| Crystal | Symmetry | Theory | Result |
|---|---|---|---|
| LaZr4Al4GeC4 | P-6m2, no. 187 | ML-DFT (r2SCAN) | reflectance (633 nm) 51.5 % |
| chromium cobalt molybdenum oxide (CrCo2MoO6) | R3, no. 146 | ML-r²SCAN+U and HSE06 | highest polar longitudinal frequency 726 cm-1 |